Estimates for ideal, clean interfaces

| Crystal | Theory | Remark | Result |
|---|---|---|---|
| tetragonal Hf3Si2(110)/orthorhombic BaI2(101) stack | ML-estimated r2SCAN+rVV10 | this method failed a lab check: work of separation | work per unit area to separate the interface into two free surfaces 0.96 J m-2 |
| R-3m MoB2(10-14) on Fdd2 Ba3P4(010) | ML-estimated r2SCAN+rVV10 | this method failed a lab check: work of separation | work per unit area to separate the interface into two free surfaces 1.69 J m-2 |
| Im-3m Cr(100) on P6/mmm NbB2(10-11) | ML-estimated r2SCAN+rVV10 | - | work per unit area to separate the interface into two free surfaces 3.55 J m-2 |
| Ce(111) on B-ended ScB2(11−21) (aluminium diboride structure) | ML-estimated r2SCAN+rVV10 | this method has passed no lab check, and failed one on pairs that react | reversible work per unit area to separate the interface into two free surfaces 4.02 J m-2 |
| trigonal Ag2F(10-10)/cubic PrH2(110) stack | ML-estimated r2SCAN+rVV10 | - | work per unit area to separate the interface into two free surfaces 2.49 J m-2 |
| cubic NbRh3(111)/tetragonal TiAl3(101) stack | ML-estimated r2SCAN+rVV10 | - | work per unit area to separate the interface into two free surfaces 4.47 J m-2 |
| cubic BeS(111)A/rhombohedral RbErS2(0001) stack | ML-estimated r2SCAN+rVV10 | - | work per unit area to separate the interface into two free surfaces 0.29 J m-2 |
| P4/nmm HfSiS(001) on I4/mcm Nb5Si3(110) | ML-estimated r2SCAN+rVV10 | - | work per unit area to separate the interface into two free surfaces 2.19 J m-2 |
| cubic TaN(100)/cubic Sr3SnO(100) stack | ML-estimated r2SCAN+rVV10 | - | work per unit area to separate the interface into two free surfaces 1.61 J m-2 |
| Os(0001)/NaCl(001) stack | ML-estimated r2SCAN+rVV10 | this method failed a lab check: a work of adhesion's change between two substrates | reversible work per unit area to separate the interface into two free surfaces 0.45 J m-2 |
| P6222 TaGe2(0001) on P-3m1 MgBr2(0001) | ML-estimated r2SCAN+rVV10 | this method failed a lab check: work of separation | work per unit area to separate the interface into two free surfaces 0.36 J m-2 |
| orthorhombic Ba3P4(010)/rhombohedral LaCuO2(01-12) stack | ML-estimated r2SCAN+rVV10 | - | work per unit area to separate the interface into two free surfaces 0.74 J m-2 |
| orthorhombic SrCO3(001)/rhombohedral RbPrSe2(10-14) stack | ML-estimated r2SCAN+rVV10 | - | work per unit area to separate the interface into two free surfaces 0.57 J m-2 |
| cubic PbTe(110)/tetragonal SnO2(110) stack | ML-estimated r2SCAN+rVV10 | - | work per unit area to separate the interface into two free surfaces 0.96 J m-2 |
| cubic TiCoSb(110)/cubic TbN(100) stack | ML-estimated r2SCAN+rVV10 | - | work per unit area to separate the interface into two free surfaces 1.79 J m-2 |
| trigonal TiSe2(0001)/monoclinic Co2Al9(011) stack | ML-estimated r2SCAN+rVV10 | - | work per unit area to separate the interface into two free surfaces 1.19 J m-2 |